# Machine-learning estimates

[ML-r2SCAN] Ta3B4 contact to Si(001), with interfacial B: γ_int = 1.62 J m⁻²